Calculated results with some random noise added

α-quartz SiO2, Sn at a Si site next to a K_i interstitial | approximate HSE06 (remark: the host may rearrange around Sn_Si–K_i(0)) | binding energy (positive if they attract) (between neutral defects): 3.32 eV
alpha-GaN, nearest-neighbor pair of Zn at a Ga site and Al replacing a Ga atom | approximate HSE06 | binding energy (positive if they attract) (Fermi level at the valence band's top): -0.07 eV
β-Ga2O3, single S atom replacing O in the first coordination shell of substitutional Si on the Ga site | approximate HSE06 | binding energy for S_O(+2) + Si_Ga(+1) → S_O–Si_Ga(+3): -0.8 eV
4H-SiC, extra C atom between lattice sites paired with the C-on-Si substitution at nearest-neighbour distance | approximate HSE06 | binding energy (positive if they attract) (C_Si(0) + C_i(+1) → C_Si–C_i(+1)): 3.16 eV